Neural-network predictions for known or invented materials (not calculations)

When In(101) on Ta3N5(011) (pseudobrookite structure) is calculated with ML-r2SCAN+rVV10 with HSE06 band edges, the electron barrier is -0.02 eV.